Properties predicted by machine learning for materials that may not exist (not simulated directly):

[ML-r²SCAN with HSE06 band edges] Fe2B–AlN(0001) interface (remark: this method failed a lab check): electron Schottky barrier = 2.7 eV
[ML-r²SCAN with HSE06 band edges] Mo3Ge–Si(100) interface (remark: this method failed a lab check): electron Schottky barrier = 0.5 eV
[ML-r²SCAN with HSE06 band edges] Zr3Fe–AlGaAs2(001) interface (remark: this method failed a lab check): electron Schottky barrier = 0.7 eV
[ML-r²SCAN with HSE06 band edges] V3Pd–diamond(110) interface (remark: this method failed a lab check): electron Schottky barrier = 4.2 eV
[ML-r²SCAN with HSE06 band edges] ScSb–AlN(0001) interface (remark: this method failed a lab check): electron Schottky barrier = 2.4 eV
[ML-r²SCAN with HSE06 band edges] CuAl2–GaSb(110) interface (remark: this method failed a lab check): electron Schottky barrier = 0.4 eV
[ML-r²SCAN with HSE06 band edges] NbB2–4H-SiC(0001) interface (remark: this method failed a lab check): electron Schottky barrier = 0.4 eV
[ML-r²SCAN with HSE06 band edges] Ca2In–4H-SiC(000-1) interface (remark: this method failed a lab check): electron Schottky barrier = 2.4 eV
[ML-r²SCAN with HSE06 band edges] ScNiSi–AlGaN2(000-1) interface (remark: this method failed a lab check): electron Schottky barrier = 1.9 eV
[ML-r²SCAN with HSE06 band edges] Pt3Pb–GaP(100) interface (remark: this method failed a lab check): electron Schottky barrier = 1.3 eV
[ML-r²SCAN with HSE06 band edges] RhGe–Si(100) interface (remark: this method failed a lab check): electron Schottky barrier = 0.6 eV
[ML-r²SCAN with HSE06 band edges] ErS–Ga2AsP(110) interface (remark: this method failed a lab check; 4f levels left out): electron Schottky barrier = 1.2 eV